Approximate values from a learned model (not first-principles results).

* amorphous Si0.49Al0.42Sr0.09O1.43N0.18: ML-r²SCAN (remark: a learned potential made the glass) εs 6.85
* amorphous Ga63Te23Sn12Ge2: ML-r²SCAN (remark: a learned potential made the glass) εs 24.3
* amorphous Ta2O5-B2O3 (39 mol% B2O3, balance Ta2O5): ML-r²SCAN (remark: a learned potential made the glass) εs 12.5
* amorphous Mg61H26N13 (mass density 2.168 g cm⁻³): ML-r²SCAN (remark: a learned potential made the glass) εs 12.1
* amorphous HfO2-TiO2-Al2O3 (24.7 mol% TiO2 and 12.4 mol% Al2O3, balance HfO2): ML-r²SCAN (remark: a learned potential made the glass) εs 18.6
* amorphous Ta2O5-Al2O3-TiO2 (40.6 mol% Al2O3 and 11.3 mol% TiO2, balance Ta2O5): ML-r²SCAN (remark: a learned potential made the glass) εs 13.4
* amorphous Al0.51Ga0.49O1.5: ML-r²SCAN (remark: a learned potential made the glass) εs 9.9
* amorphous Al2O3/P2O5-doped HfO2 (16.5 mol% Al2O3 and 5.5 mol% P2O5): ML-r²SCAN (remark: a learned potential made the glass) εs 14.3
* amorphous Hf40B34H26 at 2.258 g/cm³: ML-r²SCAN (remark: a learned potential made the glass) εs 16.4
* amorphous Y2O3-SiO2-Al2O3 (37.3 mol% Y2O3 and 3.5 mol% Al2O3, balance SiO2): ML-r²SCAN (remark: a learned potential made the glass) εs 11.5
* amorphous Si49Zr26Ge15Ti10 oxide: ML-r²SCAN (remark: a learned potential made the glass) εs 8.0
* amorphous Hf0.34Zr0.33Si0.33O2: ML-r²SCAN (remark: a learned potential made the glass) εs 13.6
* amorphous GeO2/Al2O3-doped SiO2 (9.4 mol% GeO2 and 4.7 mol% Al2O3): ML-r²SCAN (remark: a learned potential made the glass) εs 4.11
* amorphous Se69Hf19Si12: ML-r²SCAN (remark: a learned potential made the glass) εs 10.6
* amorphous Ge25Si19Ga8Te48: ML-r²SCAN (remark: a learned potential made the glass) εs 17.9
* amorphous Y2O3-BaO-MgO-ZrO2 (30.9 mol% BaO, 14.7 mol% MgO and 7.4 mol% ZrO2, balance Y2O3): ML-r²SCAN (remark: a learned potential made the glass) εs 17.4